Ga4Pd2Mg in No. 136, (221) face
functional: ML-RPBE
adsorption energy of N by RPBE: 0.44 eV

Pt13Ni3 in No. 38, (001) face
functional: ML-r2SCAN
adsorption energy of N by r2SCAN: 0.53 eV

UNiAs2 in P4/nmm, (102) surface
functional: an ML model of the study of adsorption in HSE06+D4 (starting from r2SCAN's structures)
adsorption energy of H2O by HSE06+D4: -0.87 eV

FeSc2 in No. 65, (010) face
functional: ML-RPBE
adsorption energy of N by RPBE: -2.53 eV

CuMnCaC in No. 129, (112) face
functional: ML-r2SCAN
adsorption energy of H by r2SCAN: -0.81 eV

Nb10Ti3KS26 in No. 6, (010) face
functional: ML-RPBE
adsorption energy of H by RPBE: -0.04 eV

Sn15MnTe16 in No. 229, (211) face
functional: an ML model of the study of adsorption in HSE06 (starting from r2SCAN's structures)
adsorption energy of O by HSE06: 1.27 eV

ScRh2W in No. 5, (100) face
functional: ML-RPBE
adsorption energy of CO by RPBE: -1.84 eV

Nb3Ti9K8O15 in No. 221, (100) face
functional: ML-r2SCAN
adsorption energy of N by r2SCAN: -1.97 eV

BiScAg in No. 129, (111) face
functional: an ML model of the study of adsorption in HSE06 (starting from r2SCAN's structures)
adsorption energy of H by HSE06: -0.30 eV

SrZr(PO4)2 in C2/m, (110) surface
functional: ML-r2SCAN
adsorption energy of CO by r2SCAN: -0.41 eV

Cu3Ge in No. 63, (021) face
functional: ML-r2SCAN
adsorption energy of O by r2SCAN: 0.84 eV

Re3NbTi4 in No. 47, (001) face
functional: ML-RPBE
adsorption energy of H by RPBE: -0.96 eV

ordered Hf0.5Ti1.5Ge in No. 107, (001) face
functional: ML-BEEF-vdW, on RPBE's structures
adsorption energy of Cl by BEEF-vdW: -2.40 eV

InCu2Lu in No. 225, (110) face
functional: an ML model of the study of adsorption in HSE06+D4 (starting from r2SCAN's structures)
adsorption energy of OH by HSE06+D4: -2.07 eV

RhBaS2 in No. 63, (112) face
functional: an ML model of the study of adsorption in HSE06+D4 (starting from r2SCAN's structures)
adsorption energy of CH3 by HSE06+D4: 0.54 eV

Ba2PtIn3 in Cm, (010) surface
functional: ML-RPBE
adsorption energy of CH3 by RPBE: 0.75 eV

Au8Ir3V4NbS16 in No. 187, (21-31) face
functional: an ML model of the study of adsorption in HSE06 (starting from r2SCAN's structures)
adsorption energy of H by HSE06: -0.76 eV

Sn5Ni2 in No. 129, (001) face
functional: ML-r2SCAN
adsorption energy of N by r2SCAN: 1.36 eV

SnVMo4As2 in No. 140, (111) face
functional: ML-RPBE
adsorption energy of H by RPBE: -0.69 eV

CdCo2Sc3 in No. 123, (001) face
functional: ML-r2SCAN
adsorption energy of H2O by r2SCAN: -0.90 eV

Ru2CaC2 in No. 12, (20-1) face
functional: an ML model of the study of adsorption in HSE06+D4 (starting from r2SCAN's structures)
adsorption energy of S by HSE06+D4: -2.38 eV

BaCe2Si2S8 in Cc, (010) surface
functional: ML-RPBE
adsorption energy of CO by RPBE: -0.45 eV

Y7Ti6 in No. 166, (11-20) face
functional: ML-RPBE
adsorption energy of CO by RPBE: -3.10 eV

V11Cr5 in Pm, (10-1) surface
functional: ML-RPBE
adsorption energy of O by RPBE: -2.43 eV

HfTi4MgC4N2 in No. 164, (10-14) face
functional: an ML model of the study of adsorption in HSE06+D4 (starting from r2SCAN+rVV10's structures)
adsorption energy of CO by HSE06+D4: -1.53 eV

WON in No. 129, (102) face
functional: ML-BEEF-vdW, on RPBE's structures
adsorption energy of H by BEEF-vdW: -0.58 eV

RuZn8AlHf3 in No. 221, (111) face
functional: ML-r2SCAN
adsorption energy of H2O by r2SCAN: -1.05 eV

Mo3MnYB in No. 191, (11-22) face
functional: ML-RPBE
adsorption energy of N by RPBE: -2.00 eV

Al3RuGa4 in No. 123, (001) face
functional: ML-RPBE
adsorption energy of N by RPBE: 0.06 eV

Pb7Sb2F20 in No. 2, (001) face
functional: ML-RPBE
adsorption energy of CH3 by RPBE: 1.96 eV

BiAuRh4As2 in No. 160, (0001) face
functional: ML-RPBE
adsorption energy of H by RPBE: 0.10 eV